Surrogate-model predictions

zinc (0001) (P6₃/mmc)/niobium tetratelluride (111) (P4/mcc) interface
functional: ML-predicted r2SCAN+rVV10
interfacial work of separation: 0.61 J/m2

tantalum digermanide (101̄0) (P6₂22)/Mn₂Au (110) (I4/mmm) interface
functional: ML-predicted r2SCAN+rVV10
interfacial work of separation: 2.53 J/m2

Im-3m Fe(110) on C2/m MnPS3(001)
functional: ML-predicted r2SCAN+rVV10
remark: this method failed a lab check: work of separation
interfacial work of separation: 1.74 J/m2

Zr₃GeO₈ (101) (I4̄2m)/zinc monoarsenide (010) (Pbca) interface
functional: ML-predicted r2SCAN+rVV10
interfacial work of separation: 1.18 J/m2

tin (100) (I4₁/amd)/sodium azide (112̄0) (R3̄m) interface
functional: ML-predicted r2SCAN+rVV10
remark: this method failed a lab check: work of separation
interfacial work of separation: 0.29 J/m2

MgPSe₃ (0001) (R3̄)/gallium nitride (111)A (F4̄3m) interface
functional: ML-predicted r2SCAN+rVV10
interfacial work of separation: 1.2 J/m2

dicobalt boride (110) (I4/mcm)/Sb₂TeSe₂ (0001) (R3m) interface
functional: ML-predicted r2SCAN+rVV10
remark: this method failed a lab check: work of separation
interfacial work of separation: 2.06 J/m2

P4/mmm CuAu(101) on Cmce Ga(111)
functional: ML-predicted r2SCAN+rVV10
interfacial work of separation: 2.12 J/m2

zinc (0001) coating on nickel germanide (011)
functional: ML-predicted r2SCAN+rVV10
remark: this method has passed no lab check, and failed one on pairs that react
interfacial work of separation: 1.57 J/m2

palladium (111) (Fm3̄m)/zirconium (101̄0) (P6₃/mmc) interface
functional: ML-predicted r2SCAN+rVV10
interfacial work of separation: 5.05 J/m2

Pt(001) on SrF2(110) (fluorite structure)
functional: ML-predicted r2SCAN+rVV10
remark: this method failed a lab check: a work of adhesion's change between two substrates
interfacial work of separation: 0.61 J/m2

Imm2 Cu2SnTe3(101) on Fm-3m Cs2TeBr6(111)
functional: ML-predicted r2SCAN+rVV10
remark: this method failed a lab check: work of separation
interfacial work of separation: 0.26 J/m2

Hf(0001) on ZrO2(−111) (baddeleyite structure)
functional: ML-predicted r2SCAN+rVV10
remark: this method failed a lab check: a work of adhesion's change between two substrates
interfacial work of separation: 2.43 J/m2

Al₃Sc (111) coating on Mo-ended molybdenum diboride (0001)
functional: ML-predicted r2SCAN+rVV10
remark: this method has passed no lab check, and failed one on pairs that react
interfacial work of separation: 3.92 J/m2

I4/mmm TiH2(112) on P4/nmm PrOI(001)
functional: ML-predicted r2SCAN+rVV10
remark: this method failed a lab check: work of separation
interfacial work of separation: 0.25 J/m2

P63/mmc Ti3Al(0001) on Pm-3m BaSnO3(100)
functional: ML-predicted r2SCAN+rVV10
remark: this method failed a lab check: work of separation
interfacial work of separation: 3.84 J/m2